Surrogate-model predictions

formula, method, remark, work of separation [J/m²]
NbIr(101) [P4/mmm]/AuSn(10-10) [P6_3/mmc] stack, ML-r2SCAN+rVV10, -, 2.55
tantalum nitride (100) [Fm-3m]/lanthanum oxytelluride (103) [I4/mmm] stack, ML-r2SCAN+rVV10, this method failed a lab check: work of separation, 1.29
Fm-3m Co(111) on Pm-3m TbMg(110), ML-r2SCAN+rVV10, -, 3.08
yttrium dihydride (111) [Fm-3m]/lithium oxide (111) [Fm-3m] stack, ML-r2SCAN+rVV10, this method failed a lab check: work of separation, 0.34
P42/mmc PtS(101) on P2/c InTaO4(010), ML-r2SCAN+rVV10, -, 0.81
molybdenum digermanide (001) [Pnma]/gadolinium vanadate (110) [I4_1/amd] stack, ML-r2SCAN+rVV10, this method failed a lab check: work of separation, 1.25
Ir2Si(001) [Pnma]/cadmium bromide (0001) [P6_3mc] [4H polytype] stack, ML-r2SCAN+rVV10, this method failed a lab check: work of separation, 0.42
dicobalt boride (110) [I4/mcm]/calcium chromate (100) [I4_1/amd] stack, ML-r2SCAN+rVV10, this method failed a lab check: work of separation, 1.9